formula	space group	system	method	remark	result
Fe<sub>2</sub>ThCl<sub>8</sub>	C2/m	-	ML-r2SCAN+U+rVV10	-	effective mass (holes) 18.7 mₑ
Zn<sub>6</sub>SnGePd<sub>3</sub>Au<sub>2</sub>	P2<sub>1</sub>	-	ML-DFT-r2SCAN	-	modulus of rigidity (G) 31.0 GPa
MgWO4	P2/c	interstitial H	ML-r2SCAN with HSE06 band edges	further charges may be stable	(1+/0) level relative to the valence band maximum 3.98 eV
melt-quenched amorphous ZnO-SiO<sub>2</sub>-ZrO<sub>2</sub>-Y<sub>2</sub>O<sub>3</sub> (molar ratio 44.1:32.3:16.1:7.5)	-	-	ML-r2SCAN+rVV10	a learned potential made the glass	elastic modulus 95 GPa